{"compound": "AlBi3O6", "space_group": "R-3, rhombohedral", "method": "ML-r2SCAN", "total infrared absorption intensity [km/mol]": 10738}